Estimated by a model fitted to DFT

We ran estimated HSE06 on Na on Al's site next to interstitial H in alpha-Al2O3 [R-3c] (remark: shallow levels aren't counted) and found that its transition level above valence band (-1/-3) is 6.52 eV.
We ran estimated HSE06 on the C_N-F_N pair in wurtzite GaN (remark: shallow levels aren't counted) and found that its +1/-1 ionization level above the VBM is 3.03 eV.
When the Ba_Ga-Ba_Ga pair in β-Ga2O3 is calculated with estimated HSE06 (remark: shallow levels aren't counted), the transition level above valence band (0/-1) is 1.47 eV.
We ran ML-estimated HSE06 on a single Mn interstitial as a nearest neighbour of the Ta_Al substitutional defect in wurtzite AlN [P63mc] (remark: shallow levels aren't counted) and found that its transition level above valence band (+1/0) is 4.27 eV.